ML-r²SCAN predicts that Sr2PbZrO6 (P42/mcm) has a mean electron effective mass of 0.54 m_e. ML-r²SCAN gives the calcium magnesium aluminum carbide CaMgAl₄C₄ (#10) a mean electron effective mass of 0.45 m_e.